Estimated by a model fitted to DFT

We ran ML-r2SCAN+rVV10 on an Au(001) coating on V-terminated V3Si(001) (remark: this method has passed no lab check, and failed one on pairs that react) and found that its ideal work of separation is 3.57 J/m².

We ran ML-r2SCAN+rVV10 on Ba2MgWO6(100) grown on orthorhombic CaSnO3(010) and found that its ideal work of separation is 2.69 J/m².

When Fm-3m HoS(100) on Fm-3m Co2MnAl(110) is calculated with ML-r2SCAN+rVV10, the ideal work of separation is 2.15 J/m².

We ran ML-r2SCAN+rVV10 on R-3m MoB2(10-11) on F-43m GaSb(110) (remark: this method failed a lab check: work of separation) and found that its ideal work of separation is 2.27 J/m².

When AlB2(0001) grown on BeTe(111)B is calculated with ML-r2SCAN+rVV10 (remark: this method failed a lab check: work of separation), the ideal work of separation is 0.83 J/m².

When P63/mmc Tm(10-11) on Pnma YF3(010) is calculated with ML-r2SCAN+rVV10 (remark: this method failed a lab check: work of separation), the ideal work of separation is 1.22 J/m².

When Au(110) grown on SrPd2(110) is calculated with ML-r2SCAN+rVV10, the ideal work of separation is 2.5 J/m².

We ran ML-r2SCAN+rVV10 on Zn2SnO4(010) [spinel (110)] grown on CuGaSe2(101) and found that its ideal work of separation is 0.82 J/m².

We ran ML-r2SCAN+rVV10 on NbAs2(10-1) grown on HfTe2(0001) and found that its ideal work of separation is 0.36 J/m².

We ran ML-r2SCAN+rVV10 on P63/mmc Ti3Al(0001) on Pnnm OsP2(010) (remark: this method failed a lab check: work of separation) and found that its ideal work of separation is 4.8 J/m².

When Pbcn W2C(111) on P63/mmc Mg(10-11) is calculated with ML-r2SCAN+rVV10, the ideal work of separation is 3 J/m².

We ran ML-r2SCAN+rVV10 on Fd-3m Ge(111) on P-3m1 SrMg2Sb2(0001) and found that its ideal work of separation is 1.07 J/m².

When HoRh(100) grown on LaGa2(10-12) is calculated with ML-r2SCAN+rVV10, the ideal work of separation is 3.35 J/m².

When LuPd(110) grown on TiAl(001) is calculated with ML-r2SCAN+rVV10, the ideal work of separation is 3.38 J/m².

When PbSe(100) grown on LaP(100) is calculated with ML-r2SCAN+rVV10, the ideal work of separation is 1.31 J/m².

When Fd-3m YRh2(111) on Im-3m Mo(111) is calculated with ML-r2SCAN+rVV10, the ideal work of separation is 3.73 J/m².

When cubic TaN(100) grown on YCu5(10-10) is calculated with ML-r2SCAN+rVV10, the ideal work of separation is 2.49 J/m².

We ran ML-r2SCAN+rVV10 on Pm-3m ScPd3(100) on P-4m2 AlGaAs2(100) [zincblende (110)] (remark: this method failed a lab check: work of separation) and found that its ideal work of separation is 2.28 J/m².

We ran ML-r2SCAN+rVV10 on VB2(10-11) grown on Ti2C(111) and found that its ideal work of separation is 4.92 J/m².

We ran ML-r2SCAN+rVV10 on TiNiSn(100) grown on Sb2S3(100) and found that its ideal work of separation is 1.46 J/m².

When VN(100) grown on Cr3C(001) is calculated with ML-r2SCAN+rVV10, the ideal work of separation is 4.02 J/m².

We ran ML-r2SCAN+rVV10 on a Cd(0001) coating on Li2SiO3(100) (remark: this method failed a lab check: a work of adhesion's change between two substrates) and found that its ideal work of separation is 0.3 J/m².

When ScTe(10-10) grown on ZrRu(111) is calculated with ML-r2SCAN+rVV10, the ideal work of separation is 2.39 J/m².

When a Zr(0001) coating on KTaO3(110) is calculated with ML-r2SCAN+rVV10 (remark: this method failed a lab check: a work of adhesion's change between two substrates), the ideal work of separation is 2.25 J/m².